Surrogate-model predictions

Crystal & Theory & Remark & Work of separation [J m⁻²] \\
\hline
Cmcm Y3Ge4(001) on I-42d CdSiAs2(110) & surrogate r2SCAN+rVV10 & this method failed a lab check: work of separation & 1.5 \\
Pmmn CuTe(001)/P$\bar{3}$m1 Er$_2$O$_2$Se(0001) stack & surrogate r2SCAN+rVV10 & this method failed a lab check: work of separation & 0.3 \\
Im-3m Mo(100) on Pnma TiB(101) & surrogate r2SCAN+rVV10 & - & 5.8 \\
P4/mmm MnPt(101)/I4/mcm Co$_2$B(110) stack & surrogate r2SCAN+rVV10 & - & 3.7 \\
I4/mcm W$_5$Si$_3$(110)/Fm$\bar{3}$m Ni(110) stack & surrogate r2SCAN+rVV10 & - & 5.3 \\
F$\bar{4}$3m CdTe(100)/Fm$\bar{3}$m LaP(100) stack & surrogate r2SCAN+rVV10 & - & 0.7 \\
Pm$\bar{3}$m NiAl(110)/Pm$\bar{3}$m YB$_6$(111) stack & surrogate r2SCAN+rVV10 & - & 2.1 \\
Fm$\bar{3}$m Pd(110)/R$\bar{3}$m RbHoS$_2$(0001) stack & surrogate r2SCAN+rVV10 & this method failed a lab check: work of separation & 0.5 \\